Estimates, from a fitted model

Pd3Ga0.15Si0.85's room-temperature ML-estimated Poisson ratio is 0.37.

Bear in mind that Cd4Sm6Hg2O15 has an ML-estimated Poisson ratio of 0.34.